{"formula": "Ba2TiPo4", "sg": "I4/mmm", "xc": "ML-DFT (r2SCAN)", "orientation-averaged linear expansion coefficient α(300 K) [ppm/°C]": 19.7}
{"formula": "CrAl3As4 (chromium aluminum arsenide)", "sg": "Pm", "xc": "ML-DFT (r2SCAN)", "ħω_p [eV]": 1.85}
{"formula": "Dy3Ga2Cu4Ni6Ag", "sg": "R3m", "xc": "ML-DFT (r2SCAN)", "bulk modulus B0 [GPa]": 127}
{"formula": "RbSc3O5 (rubidium scandium oxide)", "sg": "Pnma", "case": "(101) face", "xc": "ML-DFT (r2SCAN)", "E_vac − E_VBM [eV]": 4.39}